Rough figures, taken from calculations and perturbed at random

At the approximate DFT-r2SCAN level, Zn diffusing interstitially in fluorite-type calcium fluoride (q = 0) shows an energy barrier for three-dimensional migration of 1 eV.